Rough figures, taken from calculations and perturbed at random

approximate HSE06 predicts that In occupying one Ga site next to the Ga interstitial in wurtzite GaN has a binding energy of the +1 complex of 0.37 eV.